Machine-learning estimates, not calculations

According to estimated r2SCAN+rVV10, Pnma LaScO3(100) on P-4m2 AlGaAs2(100) [zincblende (110)] has a work of separation W_sep of 1.92 J m-2.
At the estimated r2SCAN+rVV10 level, F-43m ZnS(111)B on P-6m2 GaSe(0001) shows a work of separation W_sep of 0.31 J m-2.